Values estimated by a neural network for possibly hypothetical materials:

ML-r2SCAN meta-GGA run on rhombohedral Ba₃(AsSe₄)₂ in R-3m, neutral selenium vacancy, selenium-rich environment finished: formation energy = 0.37 eV
ML-HSE06 hybrid DFT run on trigonal AgAsTeO₆ in P-31c, strontium substitutional on silver (remark: further charges may be stable) finished: trap level Et − Ev (+1/0) = 2.13 eV
an ML model of a learned potential run on glassy silicon aluminum tantalum oxynitride (Al/(Si+Al+Ta) = 0.27, Ta/(Si+Al+Ta) = 0.12, N/(N+O) = 0.29) finished: ρ_mass = 3.41 g/cc
ML-r2SCAN meta-GGA run on hexagonal ZnMgAl in P-6m2, (0001) face finished: vacuum work function = 3.65 eV
ML-r2SCAN meta-GGA run on Cs2CaPd3F12 in P21/m finished: bulk modulus B = 36.5 GPa
ML-HSE06 on a learned potential's paths run on monoclinic NaSb₄ in P2₁/c, sodium vacancy migration, ion charge: 2, path: the easiest finished: diffusion barrier = 0.71 eV
ML-r2SCAN meta-GGA run on Na3Pu2VSe6 in C2/m finished: bulk modulus B = 42.5 GPa
ML-HSE06 hybrid DFT run on K3Np2PuS6 in C2/m finished: high-frequency relative permittivity = 5.28
ML-r2SCAN meta-GGA run on C4H6O3N2 in P212121 finished: static relative permittivity = 3.96
ML-r2SCAN meta-GGA run on orthorhombic Cs₂Te in Pnma, (011) face finished: IP = 2.88 eV
ML-r2SCAN+rVV10 run on SrAuBi in P63/mmc finished: predicted electronic band gap = 0.00 eV
ML-r2SCAN+rVV10 run on Fm-3m Pt(100) on Pnma CaRuS3(010) (remark: this method failed a lab check) finished: work of separation (WoS) = 2.81 J/m^2